ML estimates for possibly hypothetical materials

ML-r2SCAN+rVV10 run on orthorhombic CsCdAuS2 (space group Cmme, no. 67) finished: predicted smallest direct band-gap energy Eg,dir = 2.61 eV